Machine-learning estimates, not calculations

Compound  Functional  Remark  Work of separation [J/m²]
P-62m TaN(11-20) on P63/mmc Mg(0001)  surrogate r2SCAN+rVV10  -  2.4
hexagonal LaGa2(10-11)/trigonal Ag2BaS2(0001) junction  surrogate r2SCAN+rVV10  this method failed a lab check: work of separation  1.4